Predictions of a model fitted to DFT for materials that may not exist (not first-principles results)

formula, symmetry, case, functional, remark, result
R-3m KPrS2(10-11) on I41/amd HfSiO4(101), -, -, ML-r²SCAN+rVV10, this method failed a lab check, interfacial work of separation 1.04 J m⁻²
CuZn2TcO6 (copper zinc technetium oxide), "P2_1/c, monoclinic", "(100) surface plane, from the bulk band edges", ML-hybrid DFT (HSE06), -, E_vac − E_VBM 6.39 eV
CaZnOS, P63mc, Rb on Ca's site, "an ML model of the study of a defect (r²SCAN, against HSE06's band edges)", further charges may be stable, "defect formation energy E_f (EF at midgap, most favorable chemical potentials) 1.36 eV"
C8H8Cl3N3O4S2, "P-1, triclinic", -, ML-r²SCAN+rVV10, -, estimated Eg 3.27 eV
Ti3Cu2Ga intermetallic, "Fd-3m, cubic", -, ML-DFT (r2SCAN), -, B0 134 GPa
ordered MgTe0.25S0.75, "I-42m, tetragonal", temperature: 300, ML-r²SCAN+rVV10, -, "directionally averaged lattice thermal conductivity κl at 300 K for a monoisotopic composition (Peierls–Boltzmann equation, r2SCAN) 11.3 W/(m K)"
P42/mnm SnO2(100) on F-43m ScPdSb(110), -, -, ML-r²SCAN+rVV10 with HSE06 band edges, -, hole barrier from the film into the substrate -3.44 eV
amorphous SiO2/HfO2 stack with an oxide layer whose cations are 50% aluminum and 50% lutetium, -, -, ML-DFT (r2SCAN), a learned potential made the glass; this method failed a lab check; the HfO2 is largely crystalline, threshold-voltage change (ΔVTH) -0.091 V
Zr2ON2 (401), "C2/m, monoclinic", -, ML-r²SCAN+rVV10, -, surface energy γ 1.48 J m⁻²
Ga31GeN32, Pm-3m, -, ML-DFT (r2SCAN), -, estimated Eg 0.00 eV
Hf7Hg7Bi4Te3S17, R3, -, ML-hybrid DFT (HSE06), -, estimated Eg 0.73 eV
Ba2SrAlAg6Sn2Ge3, I-4m2, (116) surface, ML-DFT (r2SCAN), -, H2O adsorption energy (r2SCAN) -0.74 eV
CsRb3Th4Ag4S12, P3, -, ML-hybrid DFT (HSE06), -, estimated Eg 2.81 eV
La2Y, P-3m1, (11-20) surface, ML-DFT (r2SCAN), -, work function 3.08 eV
MnSn intermetallic, "P6/mmm, hexagonal", -, ML-DFT-PBEsol, -, electron-phonon resistivity at 300 K 50 μΩ cm
C12H10N2O7W2Zn2, "P-1, triclinic", -, ML-r²SCAN+rVV10, -, hole effective mass mh* 10.6 m0